Estimates for ideal, clean interfaces

With ML-predicted r2SCAN+rVV10, we obtain for cubic ZnAl2O4(110) on top of cubic BaSnO3(110) a work of separation of 3.04 J/m².
Calculations on cubic Fe(111) on top of trigonal Ta2C(0001) with ML-predicted r2SCAN+rVV10 yield a work of separation of 4.58 J/m².
With ML-predicted r2SCAN+rVV10, we obtain for hexagonal PtSn(10-10) on top of tetragonal NbAs(103) a work of separation of 1.31 J/m².
With ML-predicted r2SCAN+rVV10, we obtain for orthorhombic Sr2Ta2O7(010) on top of tetragonal K2HgO2(001) a work of separation of 0.65 J/m².
Calculations on α-Ta(100) on top of tetragonal PdHg(110) with ML-predicted r2SCAN+rVV10 yield a work of separation of 3.25 J/m².
Calculations on M-LiTa3O8(110) on top of rhombohedral GeTe(11-20) with ML-predicted r2SCAN+rVV10 yield a work of separation of 0.43 J/m².
With ML-predicted r2SCAN+rVV10, we obtain for Fd-3m C(100) on Cmcm Sr3Sn2O7(100) a work of separation of 1.58 J/m².
Calculations on cubic Ir(100) on top of rhombohedral CaUO4(01-12) with ML-predicted r2SCAN+rVV10 (remark: this method failed a lab check: work of separation) yield a work of separation of 1.61 J/m².
With ML-predicted r2SCAN+rVV10, we obtain for the Sc(0001)–KMgF3(110) interface (remark: this method failed a lab check: a work of adhesion's change between two substrates) a work of separation of 1.14 J/m².
With ML-predicted r2SCAN+rVV10, we obtain for orthorhombic Ag3AsS4(010) on top of rhombohedral Th3N4(0001) a work of separation of 1 J/m².
Calculations on the Al(001)–N-terminated Ti3AlN(111) interface with ML-predicted r2SCAN+rVV10 (remark: this method has passed no lab check, and failed one on pairs that react) yield a work of separation of 2.4 J/m².
Calculations on cubic YSe(100) on top of defect chalcopyrite ZnIn2Se4(100) with ML-predicted r2SCAN+rVV10 (remark: this method failed a lab check: work of separation) yield a work of separation of 0.98 J/m².
Calculations on hexagonal V2AlC(0001) on top of cubic LuMg(100) with ML-predicted r2SCAN+rVV10 yield a work of separation of 3.26 J/m².
Calculations on I-43d Y2C3(100) on P4/mmm MnPt(001) with ML-predicted r2SCAN+rVV10 yield a work of separation of 2.67 J/m².
Calculations on bcc Mo(110) on top of tetragonal MnIr(112) with ML-predicted r2SCAN+rVV10 yield a work of separation of 4.56 J/m².
Calculations on hexagonal NbN(10-10) on top of tetragonal Mo3B2(201) with ML-predicted r2SCAN+rVV10 yield a work of separation of 3.27 J/m².